Approximate values from a learned model for known or invented materials (not first-principles results).

Calculations on Li2SrSnS4 (space group I-42m) with ML-r2SCAN+rVV10 yield a shear modulus of 23 GPa.